A fitted model's guesses for real and hypothetical materials (not first-principles results):

KTlSnBr4 [I4mm]; ML-r²SCAN+rVV10; hole eff. mass: 0.179 m₀
Cs3TlMn2Cl8 [P-3m1]; ML-r²SCAN+U+rVV10; hole eff. mass: 5.8 m₀
ErPSe4 [P-4b2]; ML-r2SCAN; hole eff. mass: 1.06 m₀
Be2FeMoO6 [I4/mmm]; ML-r²SCAN+U; hole eff. mass: 8.5 m₀